| Formula | Functional | Remark | Interface separation energy [J/m2] |
|---|---|---|---|
| Er₂O₂Se(0001) with a Ru₇B₃(0001) overlayer | ML-r2SCAN+rVV10 | this method failed a lab check | 1.91 |
| Y₂C₃(110) with a LaRh(111) overlayer | ML-r2SCAN+rVV10 | this method failed a lab check | 2.11 |
| Cu₆Sn₅(001) with a ScRh₃(100) overlayer | ML-r2SCAN+rVV10 | this method failed a lab check | 3.74 |
| CaO(100) with a CsICl₂(101̄1) overlayer | ML-r2SCAN+rVV10 | this method failed a lab check | 0.28 |
| F-43m YNiSb(110) on Immm Sr2PdO3(001) | ML-r2SCAN+rVV10 | this method failed a lab check | 1.16 |
| Cs₂TeCl₆(100) with a K₂PdCl₄(001) overlayer | ML-r2SCAN+rVV10 | this method failed a lab check | 0.29 |
| Fm-3m KCl(100) on P-42m AgIn5Se8(001) | ML-r2SCAN+rVV10 | this method failed a lab check | 0.29 |
| InGaO₃(101̄2) with a HfIr₃(100) overlayer | ML-r2SCAN+rVV10 | this method failed a lab check | 3.00 |
| P63/mmc Ti2AlN(0001) on Im-3m Fe(110), fit 3 | ML-r2SCAN+rVV10 | this method failed a lab check | 5.23 |
| As₂O₅(110) with a ZrW₂(111) overlayer | ML-r2SCAN+rVV10 | this method failed a lab check | 5.04 |
| V₃Ge(111) with a Nb₂Se(001) overlayer | ML-r2SCAN+rVV10 | this method failed a lab check | 2.62 |
| tetragonal TiS₂(112) with a La₄Ti₃O₁₂(101̄4) overlayer | ML-r2SCAN+rVV10 | this method failed a lab check | 0.96 |